Assume the ML-estimated atomic volume Ω of HoClSi is 21.5 Å³.